compound  symmetry  theory  remark  result
triclinic TiZn₆Sn₃Ge₂P₁₂  P-1  ML-DFT (r2SCAN)  -  estimated direct gap E_g^dir 1.04 eV
triclinic TaVS₆ (tantalum vanadium sulfide)  P-1  ML-r²SCAN+rVV10  -  estimated fundamental gap including spin–orbit effects 0.30 eV
TiN(001) on LaScO3(100) (orthorhombic perovskite structure)  -  ML-r²SCAN+rVV10  this method failed a lab check  wetting angle θ 107 degrees
HfZr4Fe4W3  R-3m  ML-DFT (r2SCAN)  -  density of states at the Fermi level 0.64 per eV per atom
tetragonal BaCoP (barium cobalt phosphide)  I4₁md  ML-DFT (r2SCAN)  -  magnetic energy difference ΔE = E_other − E_FM (lowest-energy other order) -24 meV per magnetic atom
orthorhombic Y-Mg-Ni compound YMgNi  Pnma  ML-DFT (r2SCAN)  -  largest intraband plasma frequency 4.25 eV
orthorhombic Zr₄PC₂  Cmcm  ML-DFT (r2SCAN)  -  ratio of absorption cross-section to particle volume for a small sphere suspended in water at wavelengths of 700 to 1350 nm 6.23 μm²/μm³
orthorhombic Zn-Ti-Ni compound Zn₁₄TiNi  Amm2  ML-DFT (r2SCAN)  -  largest sphere-integrated spin magnetic moment 0.81 μB